Neural-network predictions for possibly hypothetical materials (not calculations)

With ML-r²SCAN, we obtain for Mn3B2Sb6PRu4 [Fmmm] a volume-specific absorption cross-section σ_abs/V of a small sphere in H₂O (400–700 nm) of 10.7 μm²/μm³.
With ML-r²SCAN, we obtain for ZrNi4Co [F-43m] a volume-specific absorption cross-section σ_abs/V of a small sphere in H₂O (400–700 nm) of 14.6 μm²/μm³.
With ML-r²SCAN, we obtain for Os3IrAlSi3 [R-3m] a volume-specific absorption cross-section σ_abs/V of a small sphere in H₂O (400–700 nm) of 9.6 μm²/μm³.
With ML-r²SCAN, we obtain for La3Nd21Ga16Ge32 [R3m] a volume-specific absorption cross-section σ_abs/V of a small sphere in H₂O (400–700 nm) of 11.5 μm²/μm³.
Calculations on Er6Mg2Al10Ge3Pd4 [P6_3/mmc] with ML-r²SCAN yield a volume-specific absorption cross-section σ_abs/V of a small sphere in H₂O (400–700 nm) of 12.9 μm²/μm³.
With ML-r²SCAN, we obtain for Al4Ag3Au2 [C2/m] a volume-specific absorption cross-section σ_abs/V of a small sphere in H₂O (400–700 nm) of 12.2 μm²/μm³.
With ML-r²SCAN, we obtain for AcIn8CuPd4Pt5 [P-62m] a volume-specific absorption cross-section σ_abs/V of a small sphere in H₂O (400–700 nm) of 21.8 μm²/μm³.
With ML-r²SCAN, we obtain for Zn2Ir3Si2 [C2/m] a volume-specific absorption cross-section σ_abs/V of a small sphere in H₂O (400–700 nm) of 16.6 μm²/μm³.
Calculations on Nb3Be3B [Fd-3m] with ML-r²SCAN yield a volume-specific absorption cross-section σ_abs/V of a small sphere in H₂O (400–700 nm) of 13.1 μm²/μm³.
Calculations on Y5ZnSe4 [I4/m] with ML-r²SCAN yield a volume-specific absorption cross-section σ_abs/V of a small sphere in H₂O (400–700 nm) of 27.4 μm²/μm³.
Calculations on Cu5Ge2Te7 [C2] with ML-r2SCAN+rVV10 yield a volume-specific absorption cross-section σ_abs/V of a small sphere in H₂O (400–700 nm) of 10.5 μm²/μm³.
Calculations on Ba3RhTi2O9 [P4/mmm] with ML-r²SCAN yield a volume-specific absorption cross-section σ_abs/V of a small sphere in H₂O (400–700 nm) of 8.09 μm²/μm³.
Calculations on Bi3Au2Zn7 [R-3m] with ML-r²SCAN yield a volume-specific absorption cross-section σ_abs/V of a small sphere in H₂O (400–700 nm) of 10.2 μm²/μm³.
Calculations on SrNiCuZn [P-1] with ML-r²SCAN yield a volume-specific absorption cross-section σ_abs/V of a small sphere in H₂O (400–700 nm) of 23.6 μm²/μm³.
Calculations on Ca5La5Be2Sb6 [Cm] with ML-r²SCAN yield a volume-specific absorption cross-section σ_abs/V of a small sphere in H₂O (400–700 nm) of 11.6 μm²/μm³.
Calculations on Ca12TcAg6Pt [P-1] with ML-r²SCAN yield a volume-specific absorption cross-section σ_abs/V of a small sphere in H₂O (400–700 nm) of 41.2 μm²/μm³.
Calculations on Ca2Cu4ZnSi3 [P-4m2] with ML-r²SCAN yield a volume-specific absorption cross-section σ_abs/V of a small sphere in H₂O (400–700 nm) of 27.8 μm²/μm³.
With ML-r2SCAN+rVV10, we obtain for KU2Se6 [Immm] a volume-specific absorption cross-section σ_abs/V of a small sphere in H₂O (400–700 nm) of 13.8 μm²/μm³.
Calculations on LaCoRh2 [R3m] with ML-r²SCAN yield a volume-specific absorption cross-section σ_abs/V of a small sphere in H₂O (400–700 nm) of 12.4 μm²/μm³.
With ML-r²SCAN, we obtain for Ag2Al3 [Cmce] a volume-specific absorption cross-section σ_abs/V of a small sphere in H₂O (400–700 nm) of 7.94 μm²/μm³.
With ML-r²SCAN, we obtain for Ca2Cu2SnGe3 [Cm] a volume-specific absorption cross-section σ_abs/V of a small sphere in H₂O (400–700 nm) of 12.9 μm²/μm³.
With ML-r²SCAN, we obtain for Ti4AuGaSb2 [P-6m2] a volume-specific absorption cross-section σ_abs/V of a small sphere in H₂O (400–700 nm) of 14.6 μm²/μm³.
Calculations on Pd5ZnIn4 [P4/mmm] with ML-r²SCAN yield a volume-specific absorption cross-section σ_abs/V of a small sphere in H₂O (400–700 nm) of 32.3 μm²/μm³.
With ML-r²SCAN, we obtain for Sr2Au3InGa4 [P-4m2] a volume-specific absorption cross-section σ_abs/V of a small sphere in H₂O (400–700 nm) of 20.6 μm²/μm³.